HfO2–crystalline PdInC2 interface by ML-r2SCAN meta-GGA (remark: a learned potential made the glass; this method failed a lab check) => Φ_m,eff 4.16 eV
HfO2–BaPt interface, interfacial oxygen 2 nm⁻² by ML-r2SCAN meta-GGA (remark: a learned potential made the glass; this method failed a lab check) => Φ_m,eff 3.62 eV
ZrO2–Pt3In interface by ML-r2SCAN meta-GGA (remark: a learned potential made the glass; this method failed a lab check) => Φ_m,eff 4.72 eV
ZrO2–Ti interface by ML-r2SCAN meta-GGA (remark: a learned potential made the glass; this method failed a lab check) => Φ_m,eff 3.73 eV
Al2O3–Hf3In interface by ML-r2SCAN meta-GGA (remark: a learned potential made the glass; this method failed a lab check) => Φ_m,eff 3.74 eV
largely disordered Mo3Ni on amorphous HfO2 by ML-r2SCAN meta-GGA (remark: a learned potential made the glass; this method failed a lab check) => Φ_m,eff 4.02 eV
HfO2–crystalline MoRu interface, interfacial oxygen 2 nm⁻² by ML-r2SCAN meta-GGA (remark: a learned potential made the glass; this method failed a lab check) => Φ_m,eff 4.40 eV
ZrO2–crystalline Hf3MoN4 interface, interfacial oxygen 2 nm⁻² by ML-r2SCAN meta-GGA (remark: a learned potential made the glass; this method failed a lab check) => Φ_m,eff 3.72 eV
HfO2–Re3Y interface, interfacial oxygen 4.5 nm⁻² by ML-r2SCAN meta-GGA (remark: a learned potential made the glass; this method failed a lab check) => Φ_m,eff 3.67 eV
ZrO2–FePd interface, interfacial oxygen 7 nm⁻² by ML-r2SCAN meta-GGA (remark: a learned potential made the glass; this method failed a lab check) => Φ_m,eff 5.42 eV
SiO2–Ta3Al interface by ML-r2SCAN meta-GGA (remark: a learned potential made the glass; this method failed a lab check) => Φ_m,eff 4.01 eV
Al2O3–CaY interface by ML-r2SCAN meta-GGA (remark: a learned potential made the glass; this method failed a lab check) => Φ_m,eff 3.28 eV
ZrO2–Rh3Au interface by ML-r2SCAN meta-GGA (remark: a learned potential made the glass; this method failed a lab check) => Φ_m,eff 4.81 eV
largely disordered Zr3Ta on amorphous ZrO2 with 7 O/nm² between them by ML-r2SCAN meta-GGA (remark: a learned potential made the glass; this method failed a lab check) => Φ_m,eff 3.56 eV
crystalline ZrN on amorphous SiO2 by ML-r2SCAN meta-GGA (remark: a learned potential made the glass; this method failed a lab check) => Φ_m,eff 3.12 eV
crystalline Nb3HfN4 on amorphous ZrO2 by ML-r2SCAN meta-GGA (remark: a learned potential made the glass; this method failed a lab check) => Φ_m,eff 3.60 eV
ZrO2–CdLu interface by ML-r2SCAN meta-GGA (remark: a learned potential made the glass; this method failed a lab check) => Φ_m,eff 3.56 eV
crystalline Nb3TlN4 on amorphous ZrO2 by ML-r2SCAN meta-GGA (remark: a learned potential made the glass; this method failed a lab check) => Φ_m,eff 3.92 eV
HfSiO4–Os3Lu interface by ML-r2SCAN meta-GGA (remark: a learned potential made the glass; this method failed a lab check) => Φ_m,eff 3.97 eV
ZrO2–crystalline TlTaN2 interface by ML-r2SCAN meta-GGA (remark: a learned potential made the glass; this method failed a lab check) => Φ_m,eff 4.05 eV
ZrO2–Al3V interface by ML-r2SCAN meta-GGA (remark: a learned potential made the glass; this method failed a lab check) => Φ_m,eff 3.67 eV
Bi3Pt on amorphous Al2O3 by ML-r2SCAN meta-GGA (remark: a learned potential made the glass; this method failed a lab check) => Φ_m,eff 4.27 eV
crystalline Ta3ZrN4 on amorphous ZrO2 with 7 O/nm² between them by ML-r2SCAN meta-GGA (remark: a learned potential made the glass; this method failed a lab check) => Φ_m,eff 4.45 eV
Al2O3–MnSi3 interface by ML-r2SCAN meta-GGA (remark: a learned potential made the glass; this method failed a lab check) => Φ_m,eff 4.11 eV